Formula & Symmetry & System & Method & Remark & Result \\
\hline
Mn$_2$Cu$_5$AgRu$_4$ & P4/nmm & - & ML-DFT-r2SCAN & - & formation enthalpy 0.0 eV atom⁻¹ \\
Ti$_8$NbBi$_2$ & C2/m & bismuth diffusing interstitially, path: the easiest & ML-r2SCAN on a learned potential's paths & - & E$_m$ 0.8 eV \\
Sr$_3$SeO$_6$ & R$\bar{3}$ & temperature: 300 & ML-DFT-r2SCAN & - & directionally averaged lattice thermal conductivity κ$_l$ at 300 K for a monoisotopic composition (Peierls–Boltzmann equation, r2SCAN) 5 W m⁻¹ K⁻¹ \\
amorphous S92Ta5Ac3 oxide & - & - & ML-DFT-r2SCAN & a learned potential made the glass & predicted E$_g$ including tail states 3.8 eV \\
C$_4$H$_5$FO$_2$ & P2$_1$/c & - & ML-DFT-r2SCAN & - & ε(0) 3.6 \\
niobium diselenide–monolayer tin disulfide interface & - & - & ML-r2SCAN+rVV10 with HSE06 band edges & this method failed a lab check & electron barrier height 0.8 eV \\
InPbGe & P3m1 & - & ML-DFT-r2SCAN & - & compression modulus 42 GPa \\
lanthanum oxyselenide (0001) [P$\bar{3}$m1] with a zirconium diselenide (0001) [P$\bar{3}$m1] overlayer & - & - & ML-r2SCAN+rVV10 with HSE06 band edges & - & valence-band offset (ZrSe$_2$ minus La$_2$O$_2$Se) -0.4 eV \\
Ca$_{25}$NiS$_{24}$ & Immm & nickel-on-sulfur antisite (Ni$_\text{S}$) & ML-r2SCAN with HSE06 band edges & further charges may be stable & donor level (0/+1) above E$_v$ 1.1 eV \\
Fe$_3$Ca gate on a-HfSiO$_4$ & - & - & ML-DFT-r2SCAN & a learned potential made the glass; this method failed a lab check & Φ$_m$,eff 3.7 eV \\
Y$_2$Al$_3$Si$_3$Ir$_8$ & C2/m & - & ML-DFT-r2SCAN & - & compression modulus 210 GPa \\
SrZrN$_2$ & P4/nmm & - & ML-DFT-r2SCAN & - & directionally averaged lattice thermal conductivity κ$_l$ at 300 K for a monoisotopic composition (Peierls–Boltzmann equation, r2SCAN) 6 W m⁻¹ K⁻¹ \\
I in Ta at 400 K & - & - & ML-DFT-r2SCAN & - & free energy of grain boundary segregation -1.3 eV \\
Mg6Zn3Sn3Se4S8 & Cm & (001) surface & ML-DFT-r2SCAN & - & surface energy σ 0.4 J m⁻² \\
2L-HfSeTe & - & - & ML-r2SCAN+rVV10 & this method failed a lab check & work of separation W$_{sep}$ 0.29 J m⁻² \\
YSc$_2$O$_4$ & Cmcm & neutral oxygen monovacancy (V$_\text{O}$), O-rich & ML-DFT-r2SCAN & - & defect formation energy 6.6 eV \\
Ba$_6$Co$_2$P$_6$O$_{25}$ & P2$_1$/c & - & ML-DFT-HSE06 & - & predicted energy gap 1.8 eV \\
potassium metaantimonate/yttrium scandate heterojunction (substrate: PbSnO$_3$(001)) & - & - & an ML model of a dielectric-dependent hybrid+SOC & this method failed a lab check & conduction-band offset (YScO$_3$ minus KSbO$_3$) 3.9 eV \\
strontium(001) coating on wurtzite-type gallium nitride (10$\bar{1}$0) & - & - & ML-r2SCAN+rVV10 & this method failed a lab check & W$_{sep}$ 1.6 J m⁻² \\
HLuO$_2$(001) surface & P2$_1$ & - & ML-DFT-r2SCAN & - & valence band maximum below the vacuum level 5.1 eV \\
amorphous SiO$_2$/HfO$_2$ gate stack with 3.6×10¹⁴ cations/cm² in its 50% Ge–50% Sm oxide dipole layer & - & - & ML-DFT-r2SCAN & a learned potential made the glass; this method failed a lab check; the HfO2 is largely crystalline & V$_t$ shift -0.26 V \\
C$_8$H$_{18}$N$_4$O$_5$(131) surface & C2 & from the bulk band edges & ML-DFT-r2SCAN & - & valence band maximum below the vacuum level 6.1 eV \\
NaCaTiTaO$_6$ & Pc & titanium-site scandium (Sc$_\text{Ti}$) & ML-r2SCAN with HSE06 band edges & further charges may be stable & donor level (0/+1) above E$_v$ 0.7 eV \\
AlSb & Pbam & - & ML-vdW-DF3-opt2 & - & formation enthalpy -0.1 eV atom⁻¹ \\